Rough figures, taken from calculations and perturbed at random.

For the solute-vacancy binding energy (positive if they attract) for Cu migration by the vacancy mechanism in Al (Fm-3m, fcc, on Al's site, paired with a vacancy of Al), the approximate r2SCAN value is -0.02 eV.
The short answer is that the approximate r2SCAN solute-vacancy binding energy (positive if they attract) for diffusion of the Ni_Rh-V_Rh complex in Rh is -0.04 eV.
The entry for Ag migration by the vacancy mechanism in Ta (Im-3m, bcc, on Ta's site, paired with a vacancy of Ta) records the approximate r2SCAN solute-vacancy binding energy (positive if they attract) as 0.3 eV.
Checked the approximate r2SCAN solute-vacancy binding energy (positive if they attract) for Zn migration by the vacancy mechanism in Ag (Fm-3m, fcc, on Ag's site, paired with a vacancy of Ag) and got 0.04 eV.
Result for diffusion of the Pd_Ni-V_Ni complex in Ni, approximate r2SCAN level, solute-vacancy binding energy (positive if they attract): about 0.16 eV.
Within the approximate r2SCAN approximation, the solute-vacancy binding energy (positive if they attract) for diffusion of the Cu_Ti-V_Ti complex in hexagonal Ti (P63/mmc, hexagonal, hcp) takes the value about -0.04 eV.
Note that the approximate r2SCAN solute-vacancy binding energy (positive if they attract) for diffusion of the Ge_Cu-V_Cu complex in Cu is 0.28 eV.
Going by approximate r2SCAN, the solute-vacancy binding energy (positive if they attract) for diffusion of the Sn_Pt-V_Pt complex in Pt should be 0.2 eV.
